Surrogate-model predictions for real and hypothetical materials (not first-principles results)

Crystal & Space group & Functional & Result \\
\hline
monoclinic CdScO(PO$_4$) & No. 15 & ML-r2SCAN & hole mass 2.95 m_e \\
cubic K$_4$BaU$_3$O$_{12}$ & No. 229 & ML-r2SCAN & hole mass 2.15 m_e \\
KNa3Pa4O12 & Im-3 & ML-r2SCAN & hole mass 1.49 m_e \\
trigonal InGe$_2$S & No. 164 & ML-r2SCAN & hole mass 0.304 m_e \\
cubic Rb$_2$KYS$_6$ & No. 225 & ML-r2SCAN+rVV10 & hole mass 1.42 m_e \\
C4N6 & Cmce & ML-HSE06 with spin-orbit coupling where it matters, averaged at 300 K & mean hole mass in HSE06 4.6 mₑ \\
triclinic Li$_{24}$CoNb$_7$O$_{28}$ & No. 1 & ML-r2SCAN & hole mass 12.4 m_e \\
Ag3GeF7 & Cm & ML-r2SCAN & hole mass 10.2 m_e \\